1. Ca10 O25 P2 Sb4 [P1]: ML-PBEsol+U static k value 12.4